Surrogate-model predictions

Crystal  Method  Remark  Result
Pm-3m LaMg(110) on Fm-3m YP(100)  estimated r2SCAN+rVV10  -  work of separation per unit area 1.36 J m⁻²
NbTe<sub>2</sub> (10-1)/ZrB<sub>12</sub> (100) interface  estimated r2SCAN+rVV10  -  work of separation per unit area 1.04 J m⁻²
HoMg (100)/Pt<sub>3</sub>Si (10-1) interface  estimated r2SCAN+rVV10  -  work of separation per unit area 4.12 J m⁻²
TiAlN<sub>2</sub> (001) [rock salt (100)]/Li (110) interface  estimated r2SCAN+rVV10  -  work of separation per unit area 1.46 J m⁻²
Hf<sub>3</sub>Si<sub>2</sub> (111)/Cu<sub>3</sub>PSe<sub>4</sub> (110) interface  estimated r2SCAN+rVV10  this method failed a lab check: work of separation  work of separation per unit area 2.7 J m⁻²
SrNbO<sub>3</sub> (100)/Gd<sub>2</sub>BiO<sub>2</sub> (001) interface  estimated r2SCAN+rVV10  -  work of separation per unit area 1.91 J m⁻²
SrSn (111)/Hf<sub>2</sub>Si (001) interface  estimated r2SCAN+rVV10  -  work of separation per unit area 2.05 J m⁻²
R-3c Fe2O3(10-11) on Fm-3m BaTe(100)  estimated r2SCAN+rVV10  -  work of separation per unit area 1 J m⁻²
ZrAl<sub>3</sub> (001)/Pb<sub>2</sub>ZrTiO<sub>6</sub> (110) [perovskite (100)] interface  estimated r2SCAN+rVV10  this method failed a lab check: work of separation  work of separation per unit area 2.02 J m⁻²
PtSi (100)/TbVO<sub>4</sub> (110) interface  estimated r2SCAN+rVV10  this method failed a lab check: work of separation  work of separation per unit area 1.37 J m⁻²
TiO (001)/CoSi<sub>2</sub> (110) interface  estimated r2SCAN+rVV10  -  work of separation per unit area 2.5 J m⁻²
cubic CdSe(110)/rhombohedral RbLaS2(0001) interface  estimated r2SCAN+rVV10  -  work of separation per unit area 0.21 J m⁻²
Fm-3m Rh2P(100) on Fm-3m Ir(111)  estimated r2SCAN+rVV10  -  work of separation per unit area 4.91 J m⁻²
LaSe (100)/Ni<sub>2</sub>In<sub>3</sub> (01-11) interface  estimated r2SCAN+rVV10  -  work of separation per unit area 1.31 J m⁻²
Cd(0001) on MoO2(100) (tugarinovite structure)  estimated r2SCAN+rVV10  this method has passed no lab check, and failed one on pairs that react  interface separation energy 0.74 J m⁻²
Zr<sub>3</sub>AlN (001)/Nb<sub>5</sub>Ge<sub>3</sub> (211) interface  estimated r2SCAN+rVV10  -  work of separation per unit area 3.2 J m⁻²